| crystal | space group | theory | RI (long-wavelength limit) |
|---|---|---|---|
| TiCrGaO6 | P4_2nm | ML-r2SCAN+U shifted to the HSE06 gap | 3.0 |
| VAcO4 | I4_1/a | ML-r2SCAN shifted to the HSE06 gap | 2.1 |
| CeCO2Br | P2_1/m | ML-r2SCAN shifted to the HSE06 gap | 1.8 |
| AlAuMn2F6 | C2/m | ML-r2SCAN shifted to the HSE06 gap | 1.8 |
| Rb4LaCl7 | C2/m | ML-r2SCAN+U shifted to the HSE06 gap | 1.57 |
| TiTlKO3 | Cmcm | ML-r2SCAN shifted to the HSE06 gap | 2.0 |
| MnCaBr4 | C2/m | ML-r2SCAN+U+rVV10 shifted to the HSE06 gap | 1.8 |
| Sb3O4F | P2/c | ML-r2SCAN shifted to the HSE06 gap | 2.1 |
| C12H36AgBiI12N4 | P-1 | ML-r2SCAN+rVV10 shifted to the HSE06 gap | 2.1 |
| Mn4Hg5WO22 | P21/c | ML-r2SCAN+rVV10 shifted to the HSE06 gap | 2.4 |
| SiTe2 | I-42d | ML-r2SCAN+rVV10 shifted to the HSE06 gap | 2.9 |
| ZnXe3F18P2 | C2/m | ML-r2SCAN+rVV10 shifted to the HSE06 gap | 1.56 |